Neural-network predictions for materials that may not exist (not calculations):

Task: estimate the ML-r2SCAN meta-GGA result for HfMgN2 (#166) (at 300 kelvin).
Answer: lattice thermal conductivity κ_l in the absence of isotopic disorder 18.0 W m⁻¹ K⁻¹

Task: estimate the ML-r2SCAN+rVV10 result for Al4Ga2Sn2TeS9 (P43212) (at 300 K).
Answer: lattice thermal conductivity κ_l in the absence of isotopic disorder 1.91 W m⁻¹ K⁻¹

Q: What does ML-r2SCAN+U give for CaTlV6NiO9F15 (P-31c) (at 300 K)?
A: The lattice thermal conductivity κ_l in the absence of isotopic disorder is 1.13 W m⁻¹ K⁻¹.

Task: estimate the ML-r2SCAN+rVV10 result for ordered Ga0.75Al0.25Se (#186) (at 300 kelvin).
Answer: lattice thermal conductivity κ_l in the absence of isotopic disorder 17.9 W m⁻¹ K⁻¹

Task: estimate the ML-r2SCAN meta-GGA result for TiBa11O28 (#2) (at 300 kelvin).
Answer: lattice thermal conductivity κ_l in the absence of isotopic disorder 1.23 W m⁻¹ K⁻¹

Q: What does ML-r2SCAN meta-GGA give for La2PoS2 (#71) (at 300 kelvin)?
A: The lattice thermal conductivity κ_l in the absence of isotopic disorder is 3.4 W m⁻¹ K⁻¹.

Q: What does ML-r2SCAN meta-GGA give for LiRb2AsO4 (#36) (at 300 kelvin)?
A: The lattice thermal conductivity κ_l in the absence of isotopic disorder is 1.00 W m⁻¹ K⁻¹.

Task: estimate the ML-r2SCAN+rVV10 result for alpha-ZnCl2 (at 300 kelvin).
Answer: lattice thermal conductivity κ_l in the absence of isotopic disorder 1.46 W m⁻¹ K⁻¹

Task: estimate the ML-r2SCAN+rVV10 result for Be3PtSe4 (Pm) (temperature: 300).
Answer: Tr(κ_L)/3 of the isotopically pure material at 300 K (BTE, r2SCAN functional) 28.1 W m⁻¹ K⁻¹

Task: estimate the ML-r2SCAN meta-GGA result for AgSnO(PO4) (C2/c) (at 300 K).
Answer: lattice thermal conductivity κ_l in the absence of isotopic disorder 2.05 W m⁻¹ K⁻¹

Q: What does ML-r2SCAN meta-GGA give for Ca2Si (#62)?
A: The Tr(κ_L)/3 of the isotopically pure material at 300 K (BTE, r2SCAN functional) is 2.37 W m⁻¹ K⁻¹.

Task: estimate the ML-r2SCAN+U result for LaMnCrO6 (P-31c) (at 300 K).
Answer: lattice thermal conductivity κ_l in the absence of isotopic disorder 4.0 W m⁻¹ K⁻¹